Learned estimates of DFT results for known or invented materials (not first-principles results)

C14H14N2O6Li in P-1 / ML-r2SCAN+rVV10 / hole effective mass 13.4 m_e
Li7Ni13PO19 in Pmmm / ML-r2SCAN+U / hole effective mass 2.19 m_e
RbNa4GeAs3 in Pnma / ML-r2SCAN+rVV10 / hole effective mass 1.17 m_e
Ca3Sc3AgSe8 in R-3m / ML-r2SCAN / hole effective mass 0.59 m_e
NiGeTeO6 in P4_2nm / ML-r2SCAN+U / hole effective mass 5.4 m_e
BaVSe3 in Cc / ML-r2SCAN / hole effective mass 2.75 m_e
W4MoO12 in P1 / ML-r2SCAN+U / hole effective mass 1.96 m_e
TiO(SO4) in P212121 / ML-r2SCAN / hole effective mass 4.5 m_e
Ga2Fe3I10Br3Cl2 in Fdd2 / ML-r2SCAN+U+rVV10 / hole effective mass 3.07 m_e
HgPtS6 in P-1 / ML-r2SCAN+rVV10 / hole effective mass 1.04 m_e
Rb2PtCl6 in Fm-3m / ML-r2SCAN+rVV10 / hole effective mass 2.69 m_e
Be5MnO6 in C2/m / ML-r2SCAN / hole effective mass 9.7 m_e
MgMn3CrO8 in Cm / ML-r2SCAN+U / hole effective mass 3.08 m_e
RbYTeRuO6 in Pm / ML-r2SCAN+U / hole effective mass 5.5 m_e
AlV2O2(BO3) in Pbam / ML-r2SCAN+U / hole effective mass 9.4 m_e
Ag3SeI in P2_1 / ML-r2SCAN+rVV10 / hole effective mass 0.95 m_e
Tb2Tm2SnS8 in Pbam / ML-r2SCAN / hole effective mass 1.01 m_e
C10H9NO2Te in P-1 / ML-r2SCAN+rVV10 / hole effective mass 4.5 m_e
RaBaSiO4 in Pnma / ML-r2SCAN / hole effective mass 3.4 m_e
K3LiU2S6 in C2/m / ML-r2SCAN+rVV10 / hole effective mass 12.4 m_e
Ho2CuB4O10 in P2_1/c, carriers: holes / ML-HSE06 with spin-orbit coupling where it matters, averaged at 300 K, over all directions / average effective mass of holes with the HSE06 hybrid functional 14.9 m_e
Zn7Sn7ClF47 in P2_1, carriers: holes / ML-HSE06 with spin-orbit coupling where it matters, averaged at 300 K, over all directions / average effective mass of holes with the HSE06 hybrid functional 15.1 m_e
Zr2Ga2O7 in Fd-3m / ML-r2SCAN / hole effective mass 1.97 m_e
Ba6Li2Zr3Po3O20 in Cc / ML-r2SCAN / hole effective mass 2.19 m_e
SiPbBr2O6 in Cm / ML-r2SCAN+rVV10 / hole effective mass 2.21 m_e
YInSnCl6 in P312 / ML-r2SCAN+rVV10 / hole effective mass 1.59 m_e
NaLiPb2Cl6 in R3 / ML-r2SCAN+rVV10 / hole effective mass 2.46 m_e
La2AgInS5 in Cmc2_1 / ML-r2SCAN / hole effective mass 1.26 m_e
La2WO6 in C2/c / ML-r2SCAN / hole effective mass 3.18 m_e
K4Ni3O6 in P1 / ML-r2SCAN+U / hole effective mass 15.1 m_e
AgTlThSe3 in Cmcm / ML-r2SCAN+rVV10 / hole effective mass 0.91 m_e
K2Mg3Br8 in C2/m / ML-r2SCAN+rVV10 / hole effective mass 4.3 m_e